These calculated values have been blurred a little, so none is exact

With approximate HSE06, we obtain for an O interstitial beside substitutional Zr on the Si sublattice in alpha-quartz SiO2 [P3221] a transition level above valence band (+2/+1) of 0.59 eV.
With approximate HSE06, we obtain for the nearest-neighbour configuration of Al occupying one Si site and one H atom in an interstitial position in 4H-SiC a position of the 0/-2 level above the VBM of 2.55 eV.